Estimates from a network trained on simulations for materials that may not exist

strontium manganese zirconium sulfide Sr2MnZrS5 [Cmc21] / ML-r²SCAN+rVV10 / highest phonon frequency: 371 cm-1
K6SrCa4Al4P12O44 [I-4] / ML-r²SCAN / highest phonon frequency: 1232 cm-1
SnCrBiF6 [C2/c] / ML-r²SCAN+U / highest phonon frequency: 512 cm-1
KAlGe3Te6Se [Cm] / ML-r²SCAN+rVV10 / highest phonon frequency: 342 cm-1
Ti3Co2B2N3 [I4/mmm] / ML-r²SCAN / highest phonon frequency: 945 cm-1
NaMoO2(PO4) [P21/c] / ML-r²SCAN / highest phonon frequency: 1212 cm-1
Na2ZrGe2O7 [P-1] / ML-r²SCAN / highest phonon frequency: 932 cm-1
LaZrPN [R-3m] / ML-r²SCAN / highest phonon frequency: 504 cm-1
lanthanum cobalt silicide La3CoSi5 [Cmcm] / ML-r²SCAN / highest phonon frequency: 406 cm-1
Sm2Er2Te6O21 [P-1] / ML-r²SCAN / highest phonon frequency: 838 cm-1
cadmium nickel oxide Cd2Ni3O8 [P63mc] / ML-r²SCAN+U / highest phonon frequency: 701 cm-1
BiCuAs2Se6 [R-3] / ML-r²SCAN+rVV10 / highest phonon frequency: 264 cm-1